# Output of a DFT surrogate for possibly hypothetical materials (not calculations)

With ML-r²SCANh, we obtain for C14H9IN4O2 (space group P21) (remark: without LO-TO splitting) a highest Γ-point phonon frequency of 3209 cm⁻¹.
Calculations on monoclinic W2ErKO8 with ML-DFT (r2SCAN) yield a formation energy per atom of -2.80 eV atom⁻¹.